amorphous Si59Ca22Ti19 oxynitride with 16% N by ML-r²SCAN+rVV10 (remark: a learned potential made the glass) → density 2.9 g/cm³
a-Zr0.44Sn0.29Y0.14Ga0.13O1.87 by ML-r²SCAN+rVV10 (remark: a learned potential made the glass) → density 5.7 g/cm³
amorphous W0.67Au0.21Al0.12 alloy by ML-r2SCAN (remark: a learned potential made the glass) → density 16.4 g/cm³
amorphous Hf77Ta19La4 oxide by ML-r²SCAN+rVV10 (remark: a learned potential made the glass) → density 9.1 g/cm³